## La3Al5O12 garnet, oxygen vacancy (V_O)
ML-DD-RSH-CAM results
remark: further charges may be stable
(+/0) donor level above the valence band: 5.15 eV

## tetragonal Ag1 In1 S4 Zn2 in I-42m, tetragonal, indium vacancy (V_In)
ML-r²SCAN with HSE06 band edges results
remark: further charges may be stable
(+/0) donor level above the valence band: 0.73 eV

## GaS in P63/mmc, Cl on S's site
ML-HSE06 hybrid DFT results
remark: further charges may be stable
(+/0) donor level above the valence band: 1.69 eV

## rhombohedral Ga1 Hg2 N4 P1 in R-3m, rhombohedral, native nitrogen interstitial (N_i)
ML-r²SCAN with HSE06 band edges results
remark: further charges may be stable
(+/0) donor level above the valence band: 0.81 eV

## tetragonal Dy1 S4 Ta1 in I4_1/acd, tetragonal, sulfur vacancy (V_S)
ML-HSE06 hybrid DFT results
remark: further charges may be stable; 4f levels left out
(+/0) donor level above the valence band: 1.90 eV

## triclinic PbAl2O4 (lead aluminate) in P1, triclinic, native aluminum interstitial (Al_i)
ML-r²SCAN with HSE06 band edges results
remark: further charges may be stable
(+/0) donor level above the valence band: 4.06 eV

## monoclinic Al4 Gd1 Nd3 O12 in Pm, monoclinic, silicon dopant on an aluminum site (Si_Al)
ML-DD-RSH-CAM results
remark: further charges may be stable; 4f levels left out
(+/0) donor level above the valence band: 7.05 eV

## tetragonal PbTiO3 (lead titanate) in P4mm, tetragonal, interstitial hydrogen atom (H_i)
ML-HSE06 hybrid DFT results
remark: further charges may be stable
(+/0) donor level above the valence band: 2.66 eV

## αII-vanadyl phosphate, bromine dopant on an oxygen site (Br_O)
ML-HSE06 hybrid DFT results
remark: further charges may be stable
(+/0) donor level above the valence band: 1.52 eV

## tetragonal As4 Be2 Si1 Sn1 in I-4, tetragonal, silicon antisite on the beryllium site (Si_Be)
ML-DD-RSH-CAM results
remark: further charges may be stable
(+/0) donor level above the valence band: 1.30 eV

## monoclinic Ac3 Al1 O6 in P2_1/c, monoclinic, chlorine dopant on an oxygen site (Cl_O)
ML-r²SCAN with HSE06 band edges results
remark: further charges may be stable
(+/0) donor level above the valence band: 5.02 eV

## orthorhombic Cu2 Ge1 Hg1 S4 in Pmn2_1, orthorhombic, cobalt dopant on a copper site (Co_Cu)
ML-HSE06 hybrid DFT results
remark: further charges may be stable
(+/0) donor level above the valence band: 1.02 eV

## monoclinic Ge1 O5 Sr1 Zr1 in C2/c, monoclinic, zirconium vacancy (V_Zr)
ML-r²SCAN with HSE06 band edges results
remark: further charges may be stable
(+/0) donor level above the valence band: 1.65 eV

## orthorhombic ZnSnP2 (zinc tin phosphide) in Pna2_1, orthorhombic, sulfur dopant on a phosphorus site (S_P)
ML-r²SCAN with HSE06 band edges results
remark: further charges may be stable
(+/0) donor level above the valence band: 1.34 eV

## monoclinic Al1 O9 V3 in C2/c, monoclinic, interstitial hydrogen atom (H_i)
ML-DD-RSH-CAM results
remark: further charges may be stable
(+/0) donor level above the valence band: 2.66 eV

## monoclinic La2O3 (lanthanum oxide) in C2/m, monoclinic, iridium dopant on a lanthanum site (Ir_La)
ML-HSE06 hybrid DFT results
remark: further charges may be stable
(+/0) donor level above the valence band: 1.67 eV

## monoclinic As2 Cu1 in P2_1/c, monoclinic, silicon dopant on a copper site (Si_Cu)
ML-DD-RSH-CAM results
remark: further charges may be stable
(+/0) donor level above the valence band: 0.94 eV

## ZrSe3 in P21/m, Sb on Se's site
ML-r²SCAN+rVV10 with HSE06 band edges results
remark: further charges may be stable
(+/0) donor level above the valence band: 0.36 eV

## triclinic Ca1 Mg8 S24 Zn15 in P1, triclinic, nitrogen dopant on a sulfur site (N_S)
ML-HSE06 hybrid DFT results
remark: further charges may be stable
(+/0) donor level above the valence band: 0.31 eV

## monoclinic Mg1 O10 P2 Ti2 in P2_1/c, monoclinic, nitrogen dopant on an oxygen site (N_O)
ML-HSE06 hybrid DFT results
remark: further charges may be stable
(+/0) donor level above the valence band: 1.49 eV

## cubic Ag2 La2 S2 Se1 Te1 in F-43m, cubic, lithium dopant on a lanthanum site (Li_La)
ML-DD-RSH-CAM results
remark: further charges may be stable
(+/0) donor level above the valence band: 0.16 eV

## Ag2BeSiSe4 in I-42m, Sr on Ag's site
ML-HSE06 hybrid DFT results
remark: further charges may be stable
(+/0) donor level above the valence band: 1.71 eV

## orthorhombic Cs1 N2 Sb1 in Pbca, orthorhombic, nitrogen vacancy (V_N)
ML-DD-RSH-CAM results
remark: further charges may be stable
(+/0) donor level above the valence band: 2.19 eV

## monoclinic As2 Hf2 Ir1 Rh1 in Pm, monoclinic, oxygen dopant on an arsenic site (O_As)
ML-HSE06 hybrid DFT results
remark: further charges may be stable
(+/0) donor level above the valence band: 0.15 eV